Approximate values from a learned model for materials that may not exist (not first-principles results).

crystal  theory  remark  result
amorphous As33Se67  ML-HSE06  a learned potential made the glass  estimated gap without tail states 2.2 eV
amorphous Si₀.₅₉Sr₀.₃₄Ta₀.₀₇O₁.₇  ML-r2SCAN  a learned potential made the glass  estimated gap with tail states 4.2 eV
amorphous Ge₀.₂₇As₀.₃₉Se₀.₃₄  ML-HSE06  a learned potential made the glass  estimated gap without tail states 1.8 eV
amorphous silicon yttrium oxynitride (Y/(Si+Y) = 0.47, N/(N+O) = 0.37)  ML-r2SCAN  a learned potential made the glass  estimated gap with tail states 3.5 eV
amorphous S16Ge56Te28  ML-HSE06  a learned potential made the glass  estimated gap without tail states 1.4 eV
amorphous aluminum silicon titanium oxynitride (Si/(Al+Si+Ti) = 0.28, Ti/(Al+Si+Ti) = 0.09, N/(N+O) = 0.24)  ML-r2SCAN  a learned potential made the glass  estimated gap with tail states 2.4 eV
amorphous As59Sr41 oxynitride with 14% N  ML-HSE06  a learned potential made the glass  estimated gap with tail states 3.9 eV
amorphous Ge₀.₁₇As₀.₁₆Te₀.₁₆Se₀.₅₁  ML-r2SCAN+D3  a learned potential made the glass  estimated gap without tail states 1.5 eV
amorphous Ge₀.₆₇Y₀.₃₃O₁.₈₃  ML-HSE06  a learned potential made the glass  estimated gap with tail states 4.8 eV
amorphous As14Si19S42Te25  ML-r2SCAN+D3  a learned potential made the glass  estimated gap without tail states 1.7 eV
amorphous Ge₀.₀₇Sb₀.₂Te₀.₂₇Se₀.₄₆  ML-HSE06  a learned potential made the glass  estimated gap without tail states 1.6 eV
amorphous La67Si33 oxynitride with 6% N  ML-HSE06  a learned potential made the glass  estimated gap with tail states 4.8 eV
amorphous Mg₀.₁₁As₀.₁₂Sb₀.₀₉Te₀.₀₄S₀.₆₄  ML-HSE06  a learned potential made the glass  estimated gap without tail states 2.3 eV
amorphous Si-La-O (cation ratio Si:La = 91:9)  ML-HSE06  a learned potential made the glass  estimated gap with tail states 6.1 eV
amorphous Ga7As3Se67Te23  ML-r2SCAN+D3  a learned potential made the glass  estimated gap without tail states 1.1 eV
amorphous Ge58Te42  ML-HSE06  a learned potential made the glass  estimated gap without tail states 1.3 eV
amorphous Mg₀.₅₇Ga₀.₄₃O₁.₂₁  ML-HSE06  a learned potential made the glass  estimated gap with tail states 4.2 eV
amorphous silicon titanium aluminum oxynitride (Ti/(Si+Ti+Al) = 0.19, Al/(Si+Ti+Al) = 0.12, N/(N+O) = 0.37)  ML-r2SCAN  a learned potential made the glass  estimated gap with tail states 2.0 eV
amorphous lanthanum silicon aluminum oxynitride (Si/(La+Si+Al) = 0.25, Al/(La+Si+Al) = 0.16, N/(N+O) = 0.31)  ML-r2SCAN  a learned potential made the glass  estimated gap with tail states 2.9 eV
amorphous Al63Ti37 oxide  ML-r2SCAN  a learned potential made the glass  estimated gap with tail states 3.1 eV
amorphous Ge₀.₀₃Sb₀.₀₇Te₀.₈₄Se₀.₀₆  ML-r2SCAN+D3  a learned potential made the glass  estimated gap without tail states 0.9 eV
amorphous strontium gallium oxynitride (Ga/(Sr+Ga) = 0.34, N/(N+O) = 0.11)  ML-r2SCAN  a learned potential made the glass  estimated gap with tail states 2.5 eV
amorphous silicon yttrium lanthanum oxynitride (Y/(Si+Y+La) = 0.15, La/(Si+Y+La) = 0.03, N/(N+O) = 0.28)  ML-HSE06  a learned potential made the glass  estimated gap with tail states 4.6 eV
amorphous Si₀.₅La₀.₂₈Al₀.₂₂O₁.₇₅  ML-HSE06  a learned potential made the glass  estimated gap with tail states 5.7 eV